crystal	space group	functional	mean electron mass [m_e]
Sc3AlB7NO15	F-43m, no. 216	ML-r2SCAN meta-GGA	6